ML estimates.

Calculations on Li4MnN2 [P-1] with ML-r2SCAN meta-GGA (remark: without LO-TO splitting) yield a top optical phonon of 766 cm⁻¹. Calculations on the (110) surface of HgZnTe2 [I-42d] with ML-r2SCAN+rVV10 yield an ionization potential of 5.29 eV.